Estimated by a model fitted to DFT

According to estimated r²SCAN+rVV10, HfSiS(001) with a SrPd2(100) overlayer has a work of separation (WoS) of 1.37 J/m2.
At the estimated r²SCAN+rVV10 level, P6422 TaSi2(0001) on P63/mmc Ti(0001) shows a work of separation (WoS) of 4.85 J/m2.